Estimates for ideal, clean interfaces

Calculations on an orthorhombic Co2Si(001)/hexagonal Ru7B3(10-10) stack with ML-estimated r2SCAN+rVV10 yield a work of separation of 5.19 J/m².

With ML-estimated r2SCAN+rVV10, we obtain for Pm-3m Sr3SnO(110) on Fm-3m Ni(110) a work of separation of 1.93 J/m².

With ML-estimated r2SCAN+rVV10, we obtain for a monoclinic Ni3Sn4(001)/cubic CuI(100) stack (remark: this method failed a lab check: work of separation) a work of separation of 0.77 J/m².

With ML-estimated r2SCAN+rVV10, we obtain for Sc(0001) on a Si-terminated Mo3Si(110) substrate (remark: this method has passed no lab check, and failed one on pairs that react) a work of separation of 3.77 J/m².

With ML-estimated r2SCAN+rVV10, we obtain for a rhombohedral Sb2Te3(0001)/orthorhombic BaCu2Se2(100) stack a work of separation of 0.57 J/m².

Calculations on Na(110) on a Ti-terminated CaTiO3(010) substrate with ML-estimated r2SCAN+rVV10 (remark: this method failed a lab check: a work of adhesion's change between two substrates) yield a work of separation of 1.16 J/m².

With ML-estimated r2SCAN+rVV10, we obtain for a Ruddlesden-Popper Ba2ZrS4(001)/monoclinic Zn3Mo2O9(101) stack a work of separation of 0.74 J/m².

Calculations on a cubic YP(100)/orthorhombic Cu3Sn(001) stack with ML-estimated r2SCAN+rVV10 yield a work of separation of 0.98 J/m².

Calculations on a hexagonal TiB2(0001)/cubic LuRh2(111) stack with ML-estimated r2SCAN+rVV10 yield a work of separation of 5.93 J/m².

With ML-estimated r2SCAN+rVV10, we obtain for R3m KNO3(11-20) on Pnma Sr2Si(010) a work of separation of 0.91 J/m².

Calculations on a B2 ErMg(100)/hexagonal Ho(0001) stack with ML-estimated r2SCAN+rVV10 yield a work of separation of 2.4 J/m².

Calculations on a trigonal Sc2C(0001)/α-Al(111) stack with ML-estimated r2SCAN+rVV10 yield a work of separation of 2.67 J/m².

Calculations on a fcc Pd(111)/tetragonal Pt3Ge(112) stack with ML-estimated r2SCAN+rVV10 yield a work of separation of 3.25 J/m².

With ML-estimated r2SCAN+rVV10, we obtain for an α-Ti3SiC2(0001)/rhombohedral RbHoSe2(0001) stack (remark: this method failed a lab check: work of separation) a work of separation of 0.45 J/m².

Calculations on a cubic ScPd3(111)/orthorhombic Y3Ge4(001) stack with ML-estimated r2SCAN+rVV10 yield a work of separation of 2.58 J/m².

Calculations on a cubic Ir(110)/orthorhombic BaAu2P4(001) stack with ML-estimated r2SCAN+rVV10 (remark: this method failed a lab check: work of separation) yield a work of separation of 3.68 J/m².

With ML-estimated r2SCAN+rVV10, we obtain for a B20 PdGa(111)/cubic LaPb3(100) stack a work of separation of 2.26 J/m².

With ML-estimated r2SCAN+rVV10, we obtain for a monoclinic TaSb2(20-1)/rhombohedral GeTe(11-20) stack (remark: this method failed a lab check: work of separation) a work of separation of 0.57 J/m².

With ML-estimated r2SCAN+rVV10, we obtain for a rhombohedral LaAlO3(0001)/α-B6O(0001) stack a work of separation of 2.56 J/m².

Calculations on P213 PdGa(100) on R-3m Pt3Te4(0001) with ML-estimated r2SCAN+rVV10 yield a work of separation of 1.05 J/m².

Calculations on a tetragonal ZrH2(101)/bcc Cr(100) stack with ML-estimated r2SCAN+rVV10 yield a work of separation of 2.6 J/m².

With ML-estimated r2SCAN+rVV10, we obtain for a β-W(100)/cubic RbI(110) stack (remark: this method failed a lab check: work of separation) a work of separation of 0.62 J/m².

Calculations on a bcc V(110)/monoclinic Ga2O3(100) stack with ML-estimated r2SCAN+rVV10 (remark: this method failed a lab check: work of separation) yield a work of separation of 2.71 J/m².

Calculations on a D022 NbGa3(101)/hexagonal Sr(10-10) stack with ML-estimated r2SCAN+rVV10 yield a work of separation of 2.04 J/m².

With ML-estimated r2SCAN+rVV10, we obtain for an A15 Nb3Au(100)/tetragonal LaCuOS(102) stack (remark: this method failed a lab check: work of separation) a work of separation of 2.11 J/m².

Calculations on Pm-3n Nb3Pt(110) on P-6m2 InSe(0001) with ML-estimated r2SCAN+rVV10 (remark: this method failed a lab check: work of separation) yield a work of separation of 2.26 J/m².

Calculations on a trigonal Ti2O(01-11)/cubic NbC(100) stack with ML-estimated r2SCAN+rVV10 yield a work of separation of 2.96 J/m².

Calculations on a cubic SrF2(111)/rhombohedral SmSI(0001) stack with ML-estimated r2SCAN+rVV10 yield a work of separation of 0.21 J/m².

With ML-estimated r2SCAN+rVV10, we obtain for an α-Al(100)/cubic HfPdSn(100) stack (remark: this method failed a lab check: work of separation) a work of separation of 2.6 J/m².

With ML-estimated r2SCAN+rVV10, we obtain for a β-MoTe2(001)/cubic LaNi2(100) stack a work of separation of 1.43 J/m².

With ML-estimated r2SCAN+rVV10, we obtain for a cubic LaMg2(100)/AlB2-type YSi2(10-10) stack a work of separation of 2.07 J/m².

Calculations on Pnma K2SO4(001) on R-3m Ca2PI(0001) with ML-estimated r2SCAN+rVV10 yield a work of separation of 0.14 J/m².